* BiIn2TeAg8 [Cmmm]: ML-r2SCAN meta-GGA cohesion energy calculated with SO coupling 2.61 eV atom⁻¹
* La2Tc4ZnGa3 [P-4m2, #115]: ML-r2SCAN meta-GGA single-crystal elastic constant C66 40.2 GPa